At the ML-RPBE level, the (101) surface of Ti3Cr2In (space group P21/m) shows a *OH adsorption energy ΔE from RPBE of -1.87 eV.

According to ML-RPBE, the (011) surface of CuPtSnS4 (space group Imma) has a *OH adsorption energy ΔE from RPBE of 0.30 eV.

According to ML-RPBE, a (10-3) slab of zinc metasilicate (space group P21, No. 4) has a *CO adsorption energy ΔE from RPBE of -0.46 eV.

According to an ML model of the study of adsorption in HSE06 (starting from r2SCAN's structures), a (101) slab of Ru2RhPt2Au2 (space group I4/mmm, No. 139) has a hybrid-DFT (HSE06) adsorption energy for *F of -0.05 eV.

At the ML-RPBE level, a (110) slab of ZnCo3Ga4 (space group Im-3m, No. 229) shows an E_ads(H) from RPBE of -0.03 eV.

According to ML-RPBE, a (113) slab of Mg2GaBi (space group P4/mmm, No. 123) has an E_ads(H) from RPBE of 0.10 eV.

At the ML model of the study of adsorption in HSE06 (starting from r2SCAN's structures) level, the (11-1) surface of La4Al2O9 (space group P21/c) shows a hybrid-DFT (HSE06) adsorption energy for *F of -0.39 eV.

At the ML model of the study of adsorption in HSE06 (starting from r2SCAN's structures) level, a (10-3) slab of MgTiCoNi (space group Pm, No. 6) shows a HSE06 adsorption energy of CO of -2.15 eV.

According to ML-RPBE, a (0001) slab of Ba2Zr21Sc4N24O6 (space group P3, No. 143) has an E_ads(O) from RPBE of 0.89 eV.

At the ML-RPBE level, a (100) slab of NdVSe (space group Pnma, No. 62) shows an E_ads(H) from RPBE of -0.83 eV.

According to an ML model of the study of adsorption in HSE06 (starting from r2SCAN's structures), a (110) slab of RhTiSbO6 (space group P42nm, No. 102) has a HSE06 adsorption energy of NH3 of -2.15 eV.

At the ML-DFT (r2SCAN) level, a (210) slab of VTc (space group Pm-3m, No. 221) shows a H adsorption energy (r2SCAN) of -0.90 eV.

At the ML-RPBE level, a (100) slab of CrRuO4 (space group P2/c, No. 13) shows an E_ads(N) from RPBE of 1.40 eV.

According to an ML model of the study of adsorption in HSE06+D4 (starting from r2SCAN+rVV10's structures), a (40-1) slab of FeRhTeO6 (space group C2, No. 5) has a HSE06-D4 adsorption energy of CO of -2.03 eV.

At the ML-RPBE level, a (110) slab of Ac3BiO (space group Pm-3m, No. 221) shows an E_ads(O) from RPBE of -2.76 eV.

At the ML-DFT (r2SCAN) level, a (130) slab of LaTi2C (space group Cmmm, No. 65) shows an O adsorption energy (r2SCAN) of -3.67 eV.